Estimates from a network trained on simulations for possibly hypothetical materials (not calculations):

ML-r²SCAN run on ErAl₆Mo₆C₄ (erbium aluminum molybdenum carbide) (Fmm2) finished: room-temperature resistivity = 73 μΩ-cm
ML-PBEsol + spin-orbit coupling run on Lu₃Sb₂S (P-3m1) finished: room-temperature resistivity = 25.2 μΩ-cm
ML-GGA-PBEsol run on Sn2SbO2 (I4/mmm) finished: room-temperature resistivity = 23.6 μΩ-cm
ML-r²SCAN run on SmPtZn (P-62m) finished: room-temperature resistivity = 52 μΩ-cm
ML-r²SCAN run on Ta3Al (Pm-3n) finished: room-temperature resistivity = 99 μΩ-cm
ML-GGA-PBEsol run on Rh₈O (rhodium oxide) (I4/mmm) finished: room-temperature resistivity = 15.4 μΩ-cm
ML-GGA-PBEsol run on intermetallic Ti₂Zn₂In (I4/mmm) finished: room-temperature resistivity = 31.5 μΩ-cm
ML-GGA-PBEsol run on ZnTi₂PtP₂ (zinc titanium platinum phosphide) (Pmma) finished: room-temperature resistivity = 67 μΩ-cm
ML-r²SCAN run on intermetallic CaMn₉Zn₄ (I4/mcm) finished: room-temperature resistivity = 105 μΩ-cm
ML-r²SCAN run on CrRh4Pt (Pmmm) finished: room-temperature resistivity = 15.0 μΩ-cm
ML-r²SCAN run on Ir₄Zn₅TiYCa₃ (Pm) finished: room-temperature resistivity = 43.1 μΩ-cm
ML-r²SCAN run on intermetallic Ca₅Zn₄Ga (P6₃/m) finished: room-temperature resistivity = 42.7 μΩ-cm
ML-GGA-PBEsol run on intermetallic HfIn₂ (P6₃/mmc) finished: room-temperature resistivity = 39.7 μΩ-cm
ML-r²SCAN run on CaPd6Sb4 (P-6m2) finished: room-temperature resistivity = 47 μΩ-cm
ML-r²SCAN run on Hf3Si7Ni4Ge5 (Fm-3m) finished: room-temperature resistivity = 48 μΩ-cm
ML-r²SCAN run on SnCu₄Ta₂Te₁₀As (Pmmn) finished: room-temperature resistivity = 112 μΩ-cm
ML-PBEsol + spin-orbit coupling run on Ho2ThAl2Fe (P63/mmc) finished: room-temperature resistivity = 134 μΩ-cm
ML-r²SCAN run on PrOs4B4 (P42/n) finished: room-temperature resistivity = 164 μΩ-cm
ML-r²SCAN run on Sc4TaVSe2 (I4mm) finished: room-temperature resistivity = 90 μΩ-cm
ML-r²SCAN run on Fe₄PN (P2/m) finished: room-temperature resistivity = 81 μΩ-cm
ML-r²SCAN run on intermetallic SrPt₂Mg (R-3m) finished: room-temperature resistivity = 13.1 μΩ-cm
ML-PBEsol + spin-orbit coupling run on cadmium telluride (Fm-3m) finished: room-temperature resistivity = 63 μΩ-cm
ML-GGA-PBEsol run on BaCaLa2Ti4O12 (P4mm) finished: room-temperature resistivity = 32.3 μΩ-cm
ML-r²SCAN run on intermetallic LaCo₂Y₅ (P-1) finished: room-temperature resistivity = 189 μΩ-cm